Estimated by a model fitted to DFT

When the Ta-O pair (Ta(Ca)–O(F)) in fluorite CaF2 is calculated with estimated HSE06, the binding energy of the complex for Fermi energy at the conduction band edge (energy cost of separating the pair) is -0.46 eV.

We ran estimated HSE06 on the Y-Mg pair (Y(Si)–Mg(Zr)) in O4 Si1 Zr1 (I4_1/amd) and found that its binding energy of the complex for Mg(Zr)^0 + Y(Si)^0 ⇌ (Mg(Zr)-Y(Si))^0 (energy cost of separating the pair) is 1.61 eV.

We ran estimated HSE06 on Ge on Si's site next to interstitial Fe in 3C-SiC (F-43m) and found that its binding energy of the complex for neutral defects (energy cost of separating the pair) is -0.05 eV.

We ran ML-HSE06 on the H-Be pair (H(i)–Be(Zr)) in baddeleyite (ZrO2) (remark: shallow levels aren't counted) and found that its (1+/1−) defect level above the top of the valence band is 1.19 eV.

We ran ML-predicted HSE06 on the Mn-Te pair (Mn(i)–Te(O)) in rutile TiO2 (P4_2/mnm) and found that its binding energy of the complex for Fermi level at the host's own trapped hole's level (energy cost of separating the pair) is -1.98 eV.

We ran ML-predicted HSE06 on the Li-Ti pair (Li(i)–Ti(Al)) in alpha-Al2O3 and found that its binding energy of the complex for neutral defects (energy cost of separating the pair) is 2.76 eV.

When migration of the Mo(Zn)–Va(Zn) pair in zincblende ZnS (F-43m) (q=-3) is calculated with estimated r2SCAN, the migration barrier is 1.63 eV.

When S on Ge's site next to interstitial N in diamond-cubic Ge (Fd-3m) is calculated with estimated HSE06 (remark: shallow levels aren't counted), the (1+/0) defect level above the top of the valence band is 0.54 eV.

When C on N's site next to Ca on Si's site in Si2N2O (Cmc21) is calculated with ML-estimated HSE06 (remark: shallow levels aren't counted), the (2+/1+) defect level above the top of the valence band is 0.84 eV.

We ran ML-HSE06 on the H-Ca pair (H(i)–Ca(Sn)) in cassiterite (SnO2) (remark: shallow levels aren't counted) and found that its (1+/0) defect level above the top of the valence band is 0.59 eV.

We ran surrogate HSE06 on the Cl-B pair (Cl(i)–B(Al)) in w-AlN and found that its binding energy of the complex for B(Al)^0 + Cl(i)^1+ ⇌ (B(Al)-Cl(i))^1+ (energy cost of separating the pair) is 1.33 eV.

We ran ML-HSE06 on the Co-vacancy pair (Co(i)–Va(Te)) in sphalerite ZnTe and found that its binding energy of the complex for Va(Te)^0 + Co(i)^1- ⇌ (Va(Te)-Co(i))^1- (energy cost of separating the pair) is 0.82 eV.

We ran ML-HSE06 on Ta on Ga's site next to Zn on Ga's site in CuAu-I ordered InGaAs2 (P-4m2) (an ordered alloy) (remark: shallow levels aren't counted) and found that its (1+/0) defect level above the top of the valence band is 0.63 eV.

When interstitial Cl next to interstitial Co in zinc-blende GaSb (F-43m) is calculated with ML-HSE06 (remark: shallow levels aren't counted), the (2+/0) defect level above the top of the valence band is 0.14 eV.

When P on Si's site next to interstitial Mn in diamond cubic Si (Fd-3m) is calculated with ML-HSE06 (remark: shallow levels aren't counted), the (2+/1+) defect level above the top of the valence band is 0.54 eV.

When migration of the Br(N)–Va(N) pair in wurtzite GaN (P6_3mc) (q=-1) is calculated with surrogate r2SCAN, the migration barrier is 4.26 eV.